Estimates, from a fitted model

Columns: ML-estimated Debye temperature [kelvins]; ML-estimated compression modulus [GPa]; ML-estimated formation enthalpy [eV/atom]
Si1 Sn2 | 274 59 0.03
CuRh2Se3.61Te0.39 | 194 90 -0.44
La3Ni2Br0.12B1.88N2.9 | 322 130 -1.17
Eu1 Hg1 N1 | 195 55 -0.63
P2 Pr1 Pt2 | 274 150 -1.09
Ag1 O6 W2 | 296 110 -1.86
Ba1 Ni13 | 379 140 -0.04
Au0.2Pd0.8Te2 | 205 63 -0.26
Al2 Cd1 Sc2 (C2/m, no. 12) | 388 78 -0.47
CaAg2S2 | 250 63 -1.03
V0.56Nb0.44 | 306 170 -0.05
C2 Ga1 Ti3 | 700 180 -0.89
C1 Co1 Nb1 | 573 280 -0.41
ZrNbTaN3 | 595 290 -1.48
Lu0.8Sc0.2MnSi | 358 110 -0.64
Mg0.08Fe2.84Ge1.02Te2 | 220 44 -0.17
O5 Sr3 Zn2 | 405 100 -2.55
P2Zr2Se | 383 110 -1.49
La2 Re3 Sb5 | 235 100 -0.44
Ho1 Mo1 Ni11 | 382 190 -0.15
Cl1 Ga1 H6 O4 | 343 25 -1.27
LuOs3Sn2 | 276 180 -0.21
Fe6 Hf1 Ni6 | 388 170 -0.17
SrBi2Pt2 | 141 90 -0.62